## Rh(K) alloy at 650 K
ML-r2SCAN results
ΔG_seg (bulk → GB): -1.72 eV

## Cu(Se) alloy at 650 K
ML-r2SCAN results
ΔG_seg (bulk → GB): -0.81 eV

## Ir in Au at 600 K
ML-r2SCAN results
ΔG_seg (bulk → GB): -0.06 eV

## Ni(B) alloy at 850 K
ML-r2SCAN results
ΔG_seg (bulk → GB): -1.58 eV

## Mo(Os) alloy at 650 K
ML-r2SCAN results
ΔG_seg (bulk → GB): -0.89 eV

## W(Li) alloy at 900 K
ML-r2SCAN results
ΔG_seg (bulk → GB): -0.80 eV

## Mo(Bi) alloy at 600 K
ML-r2SCAN results
ΔG_seg (bulk → GB): -1.64 eV

## Pd(Ir) alloy at 650 K
ML-r2SCAN results
ΔG_seg (bulk → GB): -0.14 eV

## Ta(La) alloy at 550 K
ML-r2SCAN results
ΔG_seg (bulk → GB): -1.35 eV

## Sc in Co at 850 K
ML-r2SCAN results
ΔG_seg (bulk → GB): -0.77 eV

## Ta(Al) alloy at 900 K
ML-r2SCAN results
ΔG_seg (bulk → GB): -0.62 eV

## Au(Fe) alloy at 400 K
ML-r2SCAN results
ΔG_seg (bulk → GB): -0.09 eV

## S in Pt at 400 K
ML-r2SCAN results
ΔG_seg (bulk → GB): -1.29 eV

## Co(Mn) alloy at 700 K
ML-r2SCAN results
ΔG_seg (bulk → GB): -0.25 eV

## Al(Mo) alloy at 850 K
ML-r2SCAN results
ΔG_seg (bulk → GB): -0.33 eV

## Sn in Ag at 650 K
ML-r2SCAN results
ΔG_seg (bulk → GB): -0.14 eV

## Ag(Zn) alloy at 500 K
ML-r2SCAN results
ΔG_seg (bulk → GB): -0.14 eV

## Ni(In) alloy at 650 K
ML-r2SCAN results
ΔG_seg (bulk → GB): -0.73 eV

## Pb in Ir at 500 K
ML-r2SCAN results
ΔG_seg (bulk → GB): -1.32 eV

## W(Ge) alloy at 750 K
ML-r2SCAN results
ΔG_seg (bulk → GB): -1.49 eV

## Cu(Sc) alloy at 650 K
ML-r2SCAN results
ΔG_seg (bulk → GB): -0.81 eV

## Mo in Co at 750 K
ML-r2SCAN results
ΔG_seg (bulk → GB): -0.28 eV

## Mo(V) alloy at 450 K
ML-r2SCAN results
ΔG_seg (bulk → GB): -0.03 eV

## Mo(Sr) alloy at 900 K
ML-r2SCAN results
ΔG_seg (bulk → GB): -2.20 eV